Estimated by a model fitted to DFT

cubic Ir(111) on cubic LaMg2(111) by estimated r2SCAN+rVV10 => work per unit area to separate the interface into two free surfaces 4.01 J/m2